Machine-learning estimates, not calculations

La(111) on top of PbO(001) (litharge type) was studied in ML-estimated r²SCAN+rVV10 (remark: this method failed a lab check: a work of adhesion's change between two substrates), where its separation work equals 0.62 J/m².
Pm-3m CoGa(110) on Cmcm YGe3(010) was studied in ML-estimated r²SCAN+rVV10, where its ideal work of separation (W_sep) equals 2.83 J/m².
RbN3(001) covered by Co2AlSi2(01-11) was studied in ML-estimated r²SCAN+rVV10 (remark: this method failed a lab check: work of separation), where its ideal work of separation (W_sep) equals 0.72 J/m².
Within ML-estimated r²SCAN+rVV10, Mo5Si3(100) covered by Ru(10-11) is found to have an ideal work of separation (W_sep) of 5.2 J/m².
Within ML-estimated r²SCAN+rVV10, Nb(110) on top of VSi2(11−21) (C40 type) (remark: this method has passed no lab check, and failed one on pairs that react) is found to have a separation work of 4.11 J/m².
Within ML-estimated r²SCAN+rVV10, Ni3Se2(10-11) covered by HfC(100) is found to have an ideal work of separation (W_sep) of 1.54 J/m².
Within ML-estimated r²SCAN+rVV10, Zn2SnO4(100) [spinel (110)] covered by V3S(100) (remark: this method failed a lab check: work of separation) is found to have an ideal work of separation (W_sep) of 2.84 J/m².
P-3m1 Sc2C(01-11) on P63/mmc Tb(0001) was studied in ML-estimated r²SCAN+rVV10, where its ideal work of separation (W_sep) equals 2.21 J/m².